Task: estimate the ML-r2SCAN+rVV10 result for LiSiAgTe3 (P2) (at 300 K).
Answer: isotopically pure lattice thermal conductivity 0.9 W/(m K)

Q: What does an ML model of a learned potential give for amorphous Mg44Ta30Ti26 oxide?
A: The density is 5.2 g/cm³.

Q: What does ML-r2SCAN+rVV10 give for tetragonal inverse spinel SnMg2O4?
A: The hole mass is 5 m_e.

Q: What does ML-r2SCAN give for SmAsO4 (P-1)?
A: The mean lattice thermal conductivity with one isotope of each element at 300 K by the Boltzmann equation in r2SCAN is 4 W/(m K).

Q: What does ML-r2SCAN with HSE06's shift give for a-Te-Se-Ge (33 at.% Se and 8 at.% Ge, balance Te) (remark: a learned potential made the glass; this method failed a lab check)?
A: The estimated Tauc gap is 0.7 eV.

Q: What does ML-r2SCAN give for Pd2Mo (I4/mmm)?
A: The mean linear thermal expansion at 300 K is 10 ppm/K.

Task: estimate the ML-HSE06 result for Ca2ScGaP2O10 (P1).
Answer: electronic permittivity 3.0

Task: estimate the ML-r2SCAN+rVV10 with HSE06 band edges result for Ni2Si(100) on Sr2Si(010) (remark: this method failed a lab check).
Answer: electron barrier 0.5 eV

Task: estimate the ML-r2SCAN result for Ba21OSe6S8F12 (P-31m).
Answer: shear modulus 22 GPa

Task: estimate the ML-r2SCAN+rVV10 result for MoPd2SO8 (C2).
Answer: formation energy -1.3 eV per atom

Task: estimate the ML-r2SCAN+rVV10 with HSE06 band edges result for Zn(0001) on YF3(111) (β-YF3 structure).
Answer: electron barrier 4.0 eV

Q: What does ML-r2SCAN give for the neutral V_Tb defect in Nd2Tb4O10 (C2/c) (Tb-rich)?
A: The formation energy is 13.2 eV.

Q: What does ML-r2SCAN+rVV10 give for MnLiInS3 (Pmn21)?
A: The bulk modulus is 46 GPa.

Task: estimate the ML-r2SCAN result for amorphous Ni-Zr alloy (24 at.% Zr, balance Ni) (remark: a learned potential made the glass).
Answer: density 8.4 g/cm³

Q: What does ML-r2SCAN give for Pt4Rh3Ru2 (C2/m)?
A: The estimated band gap is 0.0 eV.

Task: estimate the ML-r2SCAN result for SbOBr3 (P212121).
Answer: hole mass 4 m_e

Task: estimate the ML-r2SCAN+rVV10 result for TiSi2(010) (C49 structure) covered by Fe(110) (remark: this method failed a lab check).
Answer: work of separation 3.9 J/m²

Task: estimate the ML-r2SCAN+rVV10 result for HgN2S2O6F6 (P-1).
Answer: mean electron effective mass 6 electron masses

Q: What does ML-r2SCAN+U and HSE06 give for CrVLi2PO7 (Cmc21)?
A: The electronic permittivity is 3.5.

Q: What does ML-r2SCAN give for UCr3K4O14 (P-1)?
A: The hole mass is 18 m_e.

Task: estimate the ML-r2SCAN+U+rVV10 result for FeNa2S4 (Cmcm).
Answer: bulk modulus 27 GPa

Q: What does ML-r2SCAN+rVV10 with HSE06 band edges give for LaSn3(100) on AgCu2PS4(110) (remark: this method failed a lab check)?
A: The electron barrier is 1.1 eV.

Task: estimate the ML-r2SCAN with hybrid band edges result for amorphous Al0.7Y0.3O1.09N0.27 on 4H-SiC (remark: a learned potential made the glass; this method failed a lab check).
Answer: electron barrier 0.6 eV

Task: estimate the ML-r2SCAN result for AgCd on amorphous ZrO2 with 7 O/nm² between them (remark: a learned potential made the glass).
Answer: unrelaxed work of separation 3.4 J/m²